Surrogate-model predictions

beta-Ga2O3 in C2/m, Hf on Ga's site next to interstitial Cr
functional: estimated HSE
binding energy (positive if they attract) (Fermi level at the host's own trapped hole's level): -1.22 eV

monoclinic zirconia, (Na_Zr + C_i) complex
functional: estimated HSE
remark: shallow levels aren't counted
transition level above valence band (-2/-3): 3.87 eV

cuprite cuprous oxide, Ge_i migration, q=+4
functional: estimated HSE
migration barrier: 0.94 eV

zircon-type ZrSiO4, complex of a Re atom occupying a Zr lattice site and vanadium at an interstitial site
functional: ML-predicted HSE
remark: shallow levels aren't counted
transition level above valence band (+5/+4): 1.55 eV

cubic yttrium oxide in Ia-3, (C_Y + Na_Y) complex
functional: estimated HSE
binding energy (positive if they attract) (between neutral defects): 4.9 eV

In2O3 in Ia-3, W migration by the interstitial mechanism, bixbyite, charge +3
functional: estimated r²SCAN
migration barrier: 1.75 eV

theta-alumina in C2/m, (F_O + Li_Al) complex
functional: ML-estimated HSE
remark: shallow levels aren't counted
transition level above valence band (0/-1): 1.04 eV

CuAu-I ordered In0.5Ga0.5As, (Al_In + In_Ga) complex, an ordered alloy
functional: estimated HSE
binding energy (positive if they attract) (Fermi level at mid-gap): 0.03 eV